Sc2RuGeAl (C2/m); ML-r2SCAN; elastic constant (C44) 68.4 GPa
Ca3La6Al2ZnNi12 (R3m); ML-r2SCAN+rVV10; density 6.28 g/cm³
Sm2Sc6AlSb3As6 (I-4m2); ML-r2SCAN+rVV10; vibrational free energy (50 K) 30.3 meV/atom
V3Ni2Ga (Fd-3m); ML-r2SCAN; interband ε2 (0.75 eV) 58
Ca2LaSbO6 (R-3); ML-r2SCAN + spin-orbit coupling; r2SCAN gap with the coupling 4.64 eV
Mn2Al3Cu3P2N10 (Pnma), point defect Mg_Cu; ML-r2SCAN with HSE06 band edges (remark: further charges may be stable); transition level below conduction band (+1/0) 0.20 eV
InNb3O8 (P1); ML-r2SCAN+U and HSE06; largest longitudinal g 95 mV m/N
Co3AlO6 (Pca21); ML-r2SCAN+U; magnetisation 0.002 T
TiVIn (Cmcm); ML-r2SCAN; reflectance (dip in reflectance) 49.5 %
ZnH4As2O8 (Fdd2); ML-r2SCAN; volume 11.1 Å³/atom
Ba2W2Sn2N (C2/m); ML-r2SCAN; width of hyperbolic range 0.001 eV
CaScBiSe4 (P2/m); ML-r2SCAN+rVV10 and r2SCAN; hole polaron mass 0.46 m_e
double perovskite Sr2ErMoO6; ML-r2SCAN+U (remark: 4f levels left out); gap slope with pressure -6 meV/GPa
Bi8CuIn7O28 (P1); ML-r2SCAN; largest atomic moment 0.72 μB
FrTa6P15C2O56 (R3); ML-r2SCAN; highest polar longitudinal frequency 1409 cm-1
Ca5NiRh6 (Immm); ML-r2SCAN; elastic constant (C12) 65 GPa
Sr2MgH32C16N6O16 (P-1); ML-HSE06; predicted least direct gap 5.77 eV
Ba3FeSb3 (Pnma); ML-r2SCAN+rVV10 shifted to the HSE06 gap; birefringence at 589 nm 0.49
TaNi2 (Pnma); ML-r2SCAN; Young's modulus 203 GPa
Y3MgAlTe7 (P-1); ML-r2SCAN + spin-orbit coupling; r2SCAN gap with the coupling 1.27 eV
InAs/Al0.5Ga0.5As0.0625Sb0.9375 interface (substrate: GaSb(001)); ML-HSE06 + spin-orbit coupling; predicted second layer's gap 1.18 eV
MgBe3AsP3S14 (P3m1); ML-r2SCAN; largest harvesting figure 0.39 GPa
RuTeSe4 (C2/m), O on Te's site; ML-HSE06 (remark: further charges may be stable); transition level below conduction band (0/-1) 0.24 eV
Ca2ScGaFe2O8 (R3m); ML-r2SCAN+U; log moment slope with log volume 0.09